Predictions of a model fitted to DFT for possibly hypothetical materials:

## K2SnSe3 [P-1], K vacancy, in the growth that favours it most
ML-r2SCAN with HSE06 band edges results
remark: further charges may be stable
formation energy ΔE_f with the Fermi level at the center of the bandgap: 0.70 eV

## Bi3O2S3 [C2/m], O vacancy, in the growth that favours it most
ML-r2SCAN with HSE06 band edges results
remark: further charges may be stable
formation energy ΔE_f with the Fermi level at the center of the bandgap: 0.70 eV

## La3CuO5 [P21/m], interstitial H
an ML model of the study of a defect (r2SCAN, against HSE06's band edges) results
remark: further charges may be stable
defect formation energy at mid-gap under the most favorable growth conditions: 1.04 eV

## CaGe2O5 [Pbam, orthorhombic], In substituting for Ca, at the allowed chemical potentials that minimize its formation energy
ML-r2SCAN with HSE06 band edges results
remark: further charges may be stable
formation energy ΔE_f with the Fermi level at the center of the bandgap: -0.25 eV

## Al2GeSe [I-42d, tetragonal], B substituting for Se, at the allowed chemical potentials that minimize its formation energy
ML-r2SCAN with HSE06 band edges results
remark: further charges may be stable
formation energy ΔE_f with the Fermi level at the center of the bandgap: 1.20 eV

## CuHg2AlS4 [I-4, tetragonal], H interstitial
an ML model of the study of a defect (r2SCAN, against HSE06's band edges) results
remark: further charges may be stable
defect formation energy at mid-gap under the most favorable growth conditions: 1.01 eV

## CaMnSiS4 [Pmm2], S vacancy, in the growth that favours it most
ML-r2SCAN+rVV10 with HSE06 band edges results
remark: further charges may be stable
formation energy ΔE_f with the Fermi level at the center of the bandgap: 1.84 eV

## beta-zirconium molybdate, Ti interstitial
an ML model of the study of a defect (r2SCAN, against HSE06's band edges, with one trapped carrier's self-interaction removed) results
remark: further charges may be stable
defect formation energy at mid-gap under the most favorable growth conditions: -0.35 eV

## Sc2Te3 [Fddd], interstitial Ni
an ML model of the study of a defect (r2SCAN+rVV10, against HSE06's band edges) results
remark: further charges may be stable
defect formation energy at mid-gap under the most favorable growth conditions: 0.83 eV

## Er3CuSnS7 [P63, hexagonal], Mg substituting for Cu, at the allowed chemical potentials that minimize its formation energy
ML-r2SCAN with HSE06 band edges results
remark: further charges may be stable
formation energy ΔE_f with the Fermi level at the center of the bandgap: 0.86 eV

## LiHoCdP2 [P-3m1], Cd on P's site, in the growth that favours it most
ML-r2SCAN with HSE06 band edges results
remark: further charges may be stable
formation energy ΔE_f with the Fermi level at the center of the bandgap: 2.03 eV

## Ca5TeO4 [C2/m], interstitial Te, in the growth that favours it most
ML-r2SCAN with HSE06 band edges results
remark: further charges may be stable
formation energy ΔE_f with the Fermi level at the center of the bandgap: 5.12 eV

## SrYCuTeSe2 [Cmcm, orthorhombic], F substituting for Te, at the allowed chemical potentials that minimize its formation energy
ML-r2SCAN+rVV10 with HSE06 band edges results
remark: further charges may be stable
formation energy ΔE_f with the Fermi level at the center of the bandgap: 2.22 eV

## yttrium oxyfluoride [P21/c, monoclinic], Ti substituting for Y, at the allowed chemical potentials that minimize its formation energy
ML-r2SCAN with HSE06 band edges results
remark: further charges may be stable
formation energy ΔE_f with the Fermi level at the center of the bandgap: 0.77 eV

## ZrO2 [Pca21], Cr on Zr's site
an ML model of the study of a defect (r2SCAN, against HSE06's band edges) results
remark: further charges may be stable
defect formation energy at mid-gap under the most favorable growth conditions: 0.84 eV

## SrNiUSe3 [Cmcm], interstitial H
an ML model of the study of a defect (r2SCAN+rVV10, against HSE06's band edges) results
remark: further charges may be stable
defect formation energy at mid-gap under the most favorable growth conditions: 1.34 eV